Rough figures, taken from calculations and perturbed at random.

At the approximate r2SCAN level, the segregation energy at the deepest site for B in an hcp Co matrix (T = 500 K) is -1.27 eV.
The value we adopt for the approximate r2SCAN activation energy of diffusion of the In–vacancy pair moving on the Ti sublattice in hcp titanium is 3.01 eV.
This section concerns the B–vacancy pair moving on the Si sublattice in 4H-carborundum (q=0, unpaired electrons: 1), whose upper bound on the migration barrier (in all three dimensions) in approximate r2SCAN is about 6.73 eV.
Next is the vacancy–vacancy complex (V_O–V_Ge) in argutite (germanium(IV) oxide) (remark: v_Ge–v_O can rearrange into a lower defect; v_Ge(0) can rearrange into a lower defect; the host may rearrange around v_Ge(0); v_Ge can rearrange into a lower defect), where approximate HSE06 puts the binding energy (positive if they attract) (between neutral defects) at 5.35 eV.
Checked the approximate r2SCAN binding energy (positive if they attract) (Mg_Sc(-1) + N_O(+4) → Mg_Sc–N_O(+3)) for the N–Mg complex (N_O–Mg_Sc) in cubic scandium sesquioxide (Ia-3) and got about 1.48 eV.
Here the upper bound on the migration barrier (in all three dimensions) for interstitial B diffusion in α-quartz germanium(IV) oxide (q=+3) (remark: r2SCAN's barrier changed by +0.32 eV from the smaller supercell to the larger, so it may not be converged in the cell's size) is given by approximate r2SCAN as 1.2 eV.
Within approximate r2SCAN+rVV10 with HSE06 band edges, the hole barrier from the lower sheet into the upper for CdPSe3/PtSe2 bilayer (remark: this method failed a lab check: barrier for holes) comes to about 0.22 eV.
For the junction between Ga0.875In0.125P and GaP0.8125As0.1875 on a (001) AlAs0.0625P0.9375 substrate, the electron barrier from the first layer into the second at the approximate HSE06 + SOC level of theory is 0.20 eV.
Property: transition level above valence band (+3/+1); system: the H–O complex (H_i–O_C) in 4H-carborundum; approximate HSE06 value: 1.02 eV.
For the Ba2CaWO6(112) [I4/m]/TiS3(001) [P21/m] heterojunction, the approximate r2SCAN+rVV10 with HSE06 band edges valence offset (film less substrate) is about -3.07 eV.
Approximate r2SCAN transition level above valence band (-1/-2) for the vacancy–Al complex (V_O–Al_Si) in zircon-type hafnium(IV) silicate: 5.87 eV.
We consider GaAs/In0.4375Al0.1875Ga0.375P on GaAs(001), for which the approximate HSE06 + SOC electron barrier from the first layer into the second is 0.4 eV.
Modelling Zn migration by the interstitial mechanism in Ge (Fd-3m, diamond-cubic, charge +2) with approximate HSE06, one finds that the migration barrier (in all three dimensions) is about 0.35 eV.
The approximate r2SCAN prediction for the segregation energy (from the interior of Al0.5Ga0.5As) of the Al0.5Ga0.5As/GaAs(001) heterostructure with an interfacial As atom replaced by P (0.78×10¹⁴ per cm²) is about 0.0 eV.
Modelling Sn migration by the interstitial mechanism in La2O3 (P-3m1, hexagonal, charge +4) with approximate r2SCAN, one finds that the upper bound on the migration barrier (in all three dimensions) is about 2.4 eV.
For the segregation energy (from the interior of Si0.5Ge0.5) of As in place of Ge or Si at the interface of Si0.5Ge0.5 on Si(001) (1.69×10¹⁴ per cm²) (remark: the alloy is an ordered stand-in), approximate HSE06 yields -0.08 eV.
Evaluating the free energy of segregation to grain boundaries for vanadium in an hcp Co matrix (T = 850 K) with approximate r2SCAN gives -0.26 eV.
Estimated segregation energy (from the interior of Si) for H (interstitial) at the boundary between the Si0.75Ge0.25 layer and the underlying Si(110) (1.19×10¹⁴ per cm²) (remark: the alloy is an ordered stand-in) (approximate r2SCAN): 0.05 eV.
